Estimates for ideal, clean interfaces

ML-estimated r2SCAN+rVV10 run on orthorhombic YF3(010)/MoSi2-type OsAl2(110) interface finished: work of separation = 0.5 J/m²